Estimates, from a fitted model

# ML-estimated hardness [gigapascals]; ML-estimated enthalpy of formation from the elements [eV atom⁻¹]; ML-estimated thermal expansion coefficient α [10⁻⁶/K]; ML-estimated thermal conductivity k [W/(m K)]
Ag7AsP6Pt3O27, 4.0 -1.5 12.6 1.51
sodium plumbate, 2.5 -1.5 20.3 2.90
O2RhSr, 6.0 -2.0 12.3 7.4
Ge2MnRh3, 5.6 -0.55 11.4 8.3
CdEr4Li, 1.6 -0.17 15.0 11.1
Au0.83In0.17, 1.8 -0.07 18.2 69
InRbRuSe4, 1.8 -0.71 19.6 0.87
Sb2YZn2, 2.7 -0.55 13.5 7.6
zircon-type titanium orthosilicate, 16 -3.2 5.3 8.1
B4MnY, 23 -0.66 7.9 16.0
Ca0.931Mg2.061Al0.0076Ga0.0004, 2.0 -0.12 21.1 47.9
C3Cd4MgMn3S14, 1.8 -0.58 10.7 1.35
Te2Yb, 1.6 -1.2 15.7 7.6
Ti0.86In0.14, 3.9 -0.11 10.0 6.3
Ho4In2O9, 9 -3.3 8.3 6.5
TaVW2, 5.6 -0.06 6.6 79